Estimated by a model fitted to DFT

| crystal | method | remark | work of separation W_sep [J/m^2] |
|---|---|---|---|
| Cmcm CaTi2O4(010)/Fm-3m VN(100) | surrogate r²SCAN+rVV10 | - | 2.19 |
| Pm-3m CoGa(110)/Pnma CuSbS2(001) | surrogate r²SCAN+rVV10 | this method failed a lab check: work of separation | 1.05 |
| I4/mcm KN3(001)/P-4m2 CdZnTe2(100) [zincblende (110)] | surrogate r²SCAN+rVV10 | - | 0.29 |
| P-6m2 MoC(10-10)/R-3m B13C2(0001) | surrogate r²SCAN+rVV10 | - | 4.61 |